Formula, Theory, Remark, Result
"Cd0.8125Zn0.1875Se/In0.5625Al0.1875Ga0.25As, strained to InP (001)", ML-HSE06 + spin-orbit coupling, this method failed a lab check, Ec(In0.5625Al0.1875Ga0.25As) - Ec(Zn0.1875Cd0.8125Se) 0.12 eV
"Ga0.5In0.5As/Ga0.8125In0.1875Sb, strained to InP (001)", ML-HSE06 + spin-orbit coupling, this method failed a lab check, Ec(In0.1875Ga0.8125Sb) - Ec(In0.5Ga0.5As) 0.72 eV
"Sn0.125Ge0.875/Ga0.5In0.5P, strained to Si0.875Ge0.125 (001)", ML-HSE06 + spin-orbit coupling, this method failed a lab check, Ec(In0.5Ga0.5P) - Ec(Ge0.875Sn0.125) 0.19 eV
"In0.5625Ga0.4375As0.9375P0.0625/In0.5Al0.25Ga0.25As, strained to GaSb (001)", ML-HSE06 + spin-orbit coupling, this method failed a lab check, Ec(In0.5Al0.25Ga0.25As) - Ec(In0.5625Ga0.4375As0.9375P0.0625) 0.25 eV